Surrogate-model predictions

{"compound": "4H-SiC", "system": "complex of gallium in place of one silicon atom and magnesium replacing a carbon atom", "method": "estimated HSE06", "remark": "shallow levels aren't counted", "transition level above valence band (+1/0) [eV]": 1.15}
{"compound": "HfZrO4", "space_group": "Pc", "system": "La_Zr substitutional defect next to Ca at a site normally held by Hf, an ordered alloy", "method": "ML-estimated HSE06", "remark": "shallow levels aren't counted", "ε(+2/+1) − E_V [eV]": 0.38}
{"compound": "baddeleyite (ZrO2)", "system": "Ba on Zr's site next to interstitial N", "method": "ML-estimated HSE06", "remark": "shallow levels aren't counted", "(+3/+2) level measured from the valence band maximum [eV]": 0.99}
{"compound": "baddeleyite-type HfO2", "system": "Ta on the Hf sublattice as a nearest neighbour of one P atom in place of a host O atom", "method": "surrogate HSE06", "remark": "shallow levels aren't counted", "transition level for -1/-2 relative to the VBM [eV]": 5.29}
{"compound": "2H-WS2", "system": "Cr interstitial beside a S vacancy", "method": "surrogate HSE06", "remark": "shallow levels aren't counted", "thermodynamic charge transition level (+1/0) from the valence band [eV]": 0.73}